ML-DD-r2SCANH with spin-orbit coupling gives RbCu₂AsO₄ (I4̄2m) an estimated band gap Eg of 3.36 eV.